Values estimated by a neural network for materials that may not exist:

With ML-r2SCAN, we obtain for Pt2AuGa4 [P4mm] a predicted bandgap of 0.00 eV. Calculations on V4Si2NiB4Pd3Ru10 [C2] with ML-r2SCAN yield a plasma energy ħω_p of 2.09 eV.